Surrogate-model predictions

At the ML-r²SCAN+rVV10 level, tetragonal Pd4Se(100) on a cubic ZnSe(110) substrate (remark: this method failed a lab check: work of separation) shows a work of separation W_sep of 1.53 J/m^2. At the ML-r²SCAN+rVV10 level, Pnma IrSi(101) on P-3m1 Ta2C(0001) shows a work of separation W_sep of 4.93 J/m^2. According to ML-r²SCAN+rVV10, hexagonal ScTe(10-11) on an orthorhombic CaAg(001) substrate has a work of separation W_sep of 1.19 J/m^2. At the ML-r²SCAN+rVV10 level, cubic HoHg(100) on a tetragonal TiAl3(112) substrate shows a work of separation W_sep of 2.61 J/m^2. At the ML-r²SCAN+rVV10 level, TiO2(101) [I41/amd] on an orthorhombic BaI2(001) substrate shows a work of separation W_sep of 0.37 J/m^2. At the ML-r²SCAN+rVV10 level, Fm-3m Pb(111) on P-3m1 SiTe2(01-11) shows a work of separation W_sep of 0.59 J/m^2. At the ML-r²SCAN+rVV10 level, Fd-3m C(110) on P3121 GeO2(01-11) shows a work of separation W_sep of 1.51 J/m^2. According to ML-r²SCAN+rVV10, tetragonal TiAl(001) on a rhombohedral Sr2NI(10-11) substrate (remark: this method failed a lab check: work of separation) has a work of separation W_sep of 0.85 J/m^2. At the ML-r²SCAN+rVV10 level, trigonal CaSb2O6(10-11) on a tetragonal MgGeAs2(110) substrate shows a work of separation W_sep of 1.09 J/m^2. According to ML-r²SCAN+rVV10, cubic Al(110) on a cubic TiTc(111) substrate has a work of separation W_sep of 5.48 J/m^2. According to ML-r²SCAN+rVV10, rhombohedral PtCoO2(0001) on an orthorhombic BaTiO3(100) substrate (remark: this method failed a lab check: work of separation) has a work of separation W_sep of 2.99 J/m^2. According to ML-r²SCAN+rVV10, Ce(001) bonded to Y2SiO5(001) (X2 oxyorthosilicate structure) (remark: this method failed a lab check: a work of adhesion's change between two substrates) has a work of separation W_sep of 1.47 J/m^2.